## cobalt aluminide (110) on top of yttrium orthoaluminate (001)
ML-r²SCAN+rVV10 results
remark: this method failed a lab check
work of separation W_sep: 1.63 J/m²

## scandium(0001) on top of PtCoO₂(011̄2)
ML-r²SCAN+rVV10 results
remark: this method failed a lab check
work of separation W_sep: 5.04 J/m²

## zinc(0001) on top of ceria(111)
ML-r²SCAN+rVV10 results
remark: this method failed a lab check
work of separation W_sep: 0.92 J/m²

## iridium(001) on top of TiSi-ended pentatitanium trisilicide (101̄1)
ML-r²SCAN+rVV10 results
remark: this method failed a lab check
work of separation W_sep: 5.51 J/m²

## cadmium(0001) on top of tungsten disilicide (110)
ML-r²SCAN+rVV10 results
remark: this method failed a lab check
work of separation W_sep: 1.58 J/m²

## rhodium(111) on top of strontium fluoride (111)
ML-r²SCAN+rVV10 results
remark: this method failed a lab check
work of separation W_sep: 0.58 J/m²

## CuZn(110) on Ni2B(101) (CuAl2 structure)
ML-r²SCAN+rVV10 results
remark: this method failed a lab check
work of separation W_sep: 3.60 J/m²

## aluminum(001) on top of tungsten trioxide (010)
ML-r²SCAN+rVV10 results
remark: this method failed a lab check
work of separation W_sep: 1.49 J/m²